Calculated results with some random noise added

β-Ga₂O₃, gallium-site titanium paired with oxygen-site nitrogen
functional: approximate HSE06 hybrid DFT
pairing energy (N_O× + Ti_Ga• -> (N_O-Ti_Ga)•, positive if bound): -0.19 eV

zinc-blende SiGe, silicon–germanium divacancy, ordered alloy
functional: approximate HSE06 hybrid DFT
remark: v_Ge–v_Si(0) can rearrange into a lower defect; v_Ge–v_Si can rearrange into a lower defect
(0/+) defect level above the top of the valence band: 0.51 eV

tetragonal SrTiO₃ (I4/mcm), oxygen vacancy paired with titanium-site iron
functional: approximate HSE06 hybrid DFT
remark: sensitive to the host's soft mode; the perfect host can distort, which the reference lacks
(3+/4+) defect level above the top of the valence band: 0.47 eV

Si-I, hydrogen interstitial paired with indium on a lattice site
functional: approximate HSE06 hybrid DFT
pairing energy (Fermi energy at mid-gap, positive if bound): 1.04 eV

corundum (Al₂O₃), aluminum-site yttrium paired with aluminum-site carbon
functional: approximate HSE06 hybrid DFT
(0/+) defect level below the bottom of the conduction band: 3.38 eV

monoclinic HfO2 (P21/c), Zr on Hf's site next to interstitial Cu
functional: approximate HSE06 hybrid DFT
pairing energy (Zr_Hf× + Cuᵢ•• -> (Zr_Hf-Cuᵢ)••, positive if bound): -0.14 eV

BN (F-43m), nitrogen–boron divacancy
functional: approximate HSE06 hybrid DFT
remark: v_N can rearrange into a lower defect
pairing energy (V_B′ + V_N• -> (V_B-V_N)×, positive if bound): 2.92 eV

wurtzite AlN, aluminum vacancy paired with nitrogen-site sulfur
functional: approximate HSE06 hybrid DFT
remark: S_N–v_Al can rearrange into a lower defect; v_Al can rearrange into a lower defect
pairing energy (S_N• + V_Al× -> (S_N-V_Al)•, positive if bound): 2.27 eV

low quartz (SiO₂), oxygen vacancy paired with silicon-site magnesium
functional: approximate HSE06 hybrid DFT
remark: the host may rearrange around Mg_Si(0)
pairing energy (neutral defects, positive if bound): 5.9 eV

C (Fd-3m), phosphorus on a lattice site paired with germanium on a lattice site
functional: approximate HSE06 hybrid DFT
pairing energy (Fermi energy at the valence band edge, positive if bound): -1.44 eV

hexagonal La₂O₃, lanthanum-site aluminum paired with lanthanum-site aluminum
functional: approximate HSE06 hybrid DFT
pairing energy (Al_La× + Al_La• -> (Al_La-Al_La)•, positive if bound): -0.13 eV

Sc2O3 (Ia-3), H migration by the interstitial mechanism, bixbyite, charge -1
functional: approximate HSE06 hybrid DFT
3D migration energy barrier Em: 1.53 eV

beta-Si₃N₄, nitrogen vacancy paired with silicon-site hafnium
functional: approximate HSE06 hybrid DFT
(-/0) defect level above the top of the valence band: 2.74 eV

m-ZrO₂, zirconium-site calcium paired with oxygen-site carbon
functional: approximate HSE06 hybrid DFT
remark: C_O(+6) may not be converged
pairing energy (C_O•••••• + Ca_Zr′′ -> (C_O-Ca_Zr)••••, positive if bound): 2.79 eV

diamond-cubic Ge, gallium on a lattice site paired with aluminum on a lattice site
functional: approximate HSE06 hybrid DFT
pairing energy (Al_Ge′ + Ga_Ge′ -> (Al_Ge-Ga_Ge)′′, positive if bound): -0.28 eV

bixbyite In₂O₃ (Ia-3), oxygen-site fluorine paired with oxygen-site fluorine
functional: approximate HSE06 hybrid DFT
pairing energy (neutral defects, positive if bound): -0.29 eV

wurtzite GaN (P63mc), Sc on Ga's site next to a vacancy of N
functional: approximate HSE06 hybrid DFT
(2+/3+) defect level above the top of the valence band: 0.39 eV

4H-SiC, carbon vacancy paired with carbon-site chlorine
functional: approximate HSE06 hybrid DFT
remark: Cl_C–v_C(-1) has rearranged away from the named sites
pairing energy (Fermi energy at the conduction band edge, positive if bound): 1.89 eV

2H-MoS₂ (P6₃/mmc), molybdenum vacancy paired with molybdenum-site titanium
functional: approximate HSE06 hybrid DFT
remark: Ti_Mo–v_Mo(-3) may not be converged
pairing energy (Ti_Mo′′ + V_Mo′ -> (Ti_Mo-V_Mo)′′′, positive if bound): 0.3 eV